Calculated results with some random noise added

Within approximate r2SCAN, mobile interstitial N [-3] in monoclinic ZrO2 (remark: The r2SCAN search in 96 sites also met a path whose top is at only about 1.2 eV) is found to have an energy barrier for diffusion (excluding formation) (within the (1 0 0) plane) of 2.14 eV. A complex of La occupying one Al site and Ti occupying one Al site at nearest-neighbour separation in alpha-Al2O3 [R-3c] was studied in approximate HSE06, where its binding energy (positive if they attract) (La_Al(+2) + Ti_Al(+1) → La_Al–Ti_Al(+3)) equals -0.26 eV. Within approximate HSE06, Mg replacing a Zn atom next to Zn at a Ga site in crystalline InGaZnO4, with Ga and Zn ordered in rows is found to have a ε(0/-1) referenced to the valence band edge of 0.66 eV. Substitutional Al on the Hf sublattice next to a Ta atom occupying a Hf site in Hf0.5Zr0.5O2 in hafnia's polar orthorhombic form, with Hf and Zr in alternate (001) planes was studied in approximate HSE06, where its energy gain upon Al_Hf(-1) + Ta_Hf(0) → Al_Hf–Ta_Hf(-1) equals -0.17 eV. Within approximate HSE06, Si on Al's site next to a vacancy of Al in zinc-blende AlAs (remark: Si_Al–v_Al can rearrange into a lower defect; v_Al can rearrange into a lower defect) is found to have a binding energy at E_F = the conduction band's bottom of 0.9 eV. Ba at a site normally held by Hf directly beside a single W atom replacing Hf in baddeleyite-type HfO2 was studied in approximate HSE06, where its transition level for 0/-1 relative to the VBM equals 3.15 eV. Cl on C's site next to P on Si's site in 4H-SiC was studied in approximate HSE06, where its binding energy of the +2 complex equals 1.28 eV. Within approximate HSE06, vacancy-mediated Cd_Ca (V_Ca partner) [-2] in CaF2 [Fm-3m] (fluorite-type) is found to have an activation energy for migration (in all three dimensions) of 1.91 eV.